# Output of a DFT surrogate

CGe2Rh4 in P2_1/m, No. 11 was studied in ML-r2SCAN, where its ε2^inter(3 eV) equals 15. Co3Fe3GeSn2 in Pnma, No. 62 was studied in ML-PBEsol, where its E(lowest non-FM order) − E(FM) equals 9 meV per magnetic atom. Li6Be6Al3CuO19 in P21 was studied in ML-r²SCAN+U, where its energy difference from the first conduction band to the next with the same spin equals 0.0 eV. Rb9S4TaTe2 in C2, No. 5 was studied in ML-HSE06, where its estimated lowest direct bandgap equals 1.4 eV. a Rh (001)/ZrSi (111) stack was studied in ML-r²SCAN+rVV10, where its vertical distance across the interface equals 1.2 Å. Within ML-r2SCAN, Ga5GeSc in P4/mmm, No. 123 is found to have a ratio of bulk modulus to shear modulus of 3.7. Cl4CsTl in Cm, No. 8 was studied in ML-r²SCAN+rVV10 and r²SCAN, where its k²_max (thickness-shear mode) equals 4 %. Y2GeV2 in Cmmm was studied in ML-r2SCAN, where its largest on-site spin moment (sphere-integrated) equals 1.5 μ_B.